## Na2HfO3 (sodium hafnium oxide) (space group C2/c, monoclinic)
ML-DFT-r2SCAN results
birefringence magnitude: 0.144

## BaLaAuSe2S (space group Cmcm, orthorhombic)
ML-DFT-HSE06 results
birefringence magnitude: 0.111

## SrAlVO5 (strontium aluminum vanadium oxide) (space group C2/c, monoclinic)
ML-DFT-HSE06 results
birefringence magnitude: 0.103

## Sr9Li5Np3Fe6O29 (space group P1)
ML-r2SCAN+U and PBEsol+U results
birefringence magnitude: 0.098

## Li2MgSiTe4 (space group I-4, tetragonal)
ML-HSE06, of the electrons alone, at long wavelengths results
birefringence magnitude: 0.029

## Ba2SiSe4 (space group P2_1/m, monoclinic)
ML-r2SCAN and r2SCAN+rVV10 results
birefringence magnitude: 0.049

## Cs2BeTiO4 (space group F-43m)
ML-r2SCANh, of the electrons alone, at long wavelengths results
birefringence magnitude: 0.005

## NaLiMg2Ga(PO4)3 (space group Iba2)
ML-r2SCAN, of the electrons alone, at long wavelengths results
birefringence magnitude: 0.013

## Mg2Ti4O9F2 (space group P1, triclinic)
ML-DFT-HSE06 results
birefringence magnitude: 0.225

## BaCuAgGeS4 (space group P-43m, cubic)
ML-DFT-r2SCAN results
birefringence magnitude: 0.109

## Tl2MgS2 (thallium magnesium sulfide) (space group Ibam, orthorhombic)
ML-DFT-HSE06 results
birefringence magnitude: 0.184

## Sr6MgTaCuO11 (space group I4/m, tetragonal)
ML-DFT-HSE06 results
birefringence magnitude: 0.144